Rough figures, taken from calculations and perturbed at random

Q: What does approximate HSE06 give for the Al_Hf-Ti_Hf complex in monoclinic HfO2?
A: The energy gain upon Al_Hf(-1) + Ti_Hf(-1) → Al_Hf–Ti_Hf(-2) is -0.05 eV.